Machine-learning estimates, not calculations

Formula	Case	Functional	Remark	Result
α-Ge	Zn in place of one Ge atom paired with a Ni atom at an interstitial site	estimated HSE06	-	binding energy associated with Zn_Ge(-2) + Ni_i(0) → Zn_Ge–Ni_i(-2) 0.18 eV
C	Ni(C) diffusing via V(C) in the +1 charge state, diamond-cubic	ML-r2SCAN	-	migration energy 7.07 eV
cubic Y2O3	complex of an extra F atom between lattice sites and a single Cl interstitial at nearest-neighbour separation	surrogate HSE06	shallow levels aren't counted	(0/-1) level measured from the valence band maximum 2.64 eV
zinc-blende ZnS	nearest-neighbour pair of Cl at a site normally held by S and Cl occupying one S site	ML-estimated HSE06	-	binding energy for Cl_S(+1) + Cl_S(+1) + 2 e⁻ → Cl_S–Cl_S(0) 0 eV